Estimates from a network trained on simulations:

crystal & space group & theory & magnetisation μ$_{0M}$ [T] \\
\hline
Gd2NbO5 & C2/m & ML-r2SCAN meta-GGA & 0.000 \\